Machine-learning estimates for materials that may not exist (not calculations):

[ML-r2SCAN] Na3HgBiO (Cmcm): cohesive energy = 2.30 eV/atom